Machine-learning estimates, not calculations

Within ML-estimated r²SCAN+rVV10, a film of Cu2ZnSnSe4(100) [I-4] on RbF(100) [Fm-3m] is found to have a W_sep of 0.2 J/m².
a film of Na(110) on Pd2Si(11−21) (Fe2P structure) was studied in ML-estimated r²SCAN+rVV10 (remark: this method has passed no lab check, and failed one on pairs that react), where its W_sep equals 1.5 J/m².
a film of HfTe3(001) [P2_1/m] on Bi2Al4O9(100) [Pbam] was studied in ML-estimated r²SCAN+rVV10 (remark: this method failed a lab check: work of separation), where its W_sep equals 0.3 J/m².
a film of LaRh2(100) [Fd-3m] on MoS2(0001) [R3m] was studied in ML-estimated r²SCAN+rVV10 (remark: this method failed a lab check: work of separation), where its W_sep equals 1.4 J/m².
Within ML-estimated r²SCAN+rVV10, a film of SrPd2(110) [Fd-3m] on AlN(11-20) [P6_3mc] (remark: this method failed a lab check: work of separation) is found to have a W_sep of 1.7 J/m².
a film of ZrMo2O8(001) [C2/c] on Ag2SO4(011) [Fddd] was studied in ML-estimated r²SCAN+rVV10, where its W_sep equals 0.7 J/m².
P63/mmc K3Sb(10-10) on Fm-3m Na2S(111) was studied in ML-estimated r²SCAN+rVV10, where its W_sep equals 0.2 J/m².
Within ML-estimated r²SCAN+rVV10, C2/m Ga2O3(100) on R-3m Cs2O(0001) is found to have a W_sep of 0.4 J/m².